Output of a DFT surrogate for known or invented materials:

Li2Ti12O25 (P1) by ML-HSE06 => electronic dielectric constant 4.58